Machine-learning estimates, not calculations

| compound | functional | work of separation [J m-2] |
|---|---|---|
| trigonal Ag2BaS2 (0001) covered by hexagonal Zr2N2S (0001) | ML-estimated r2SCAN+rVV10 | 0.81 |